## Na3SF (space group R3)
ML-DFT (r2SCAN) results
hole polaron mass: 14.1 m_e

## LaBeSnTeAs2P (space group P-1)
ML-DFT (r2SCAN) results
hole polaron mass: 0.40 m_e

## HgCd3S4 (space group P-43m)
ML-r²SCAN+rVV10 and r²SCAN results
hole polaron mass: 1.07 m_e

## Sr5As3F (space group I4/mcm)
ML-DFT (r2SCAN) results
hole polaron mass: 0.81 m_e

## RbRa2YSiS6 (space group Pmm2)
ML-r²SCAN+rVV10 and r²SCAN results
hole polaron mass: 2.96 m_e

## Ag2MgSnS4 (space group I-42m)
ML-r²SCAN+rVV10 and r²SCAN results
hole polaron mass: 1.11 m_e

## BaGeAsN (space group Pmc21)
ML-DFT (r2SCAN) results
hole polaron mass: 0.70 m_e

## Ge2SeO2 (space group Cc)
ML-r²SCAN+rVV10 and r²SCAN results
hole polaron mass: 1.82 m_e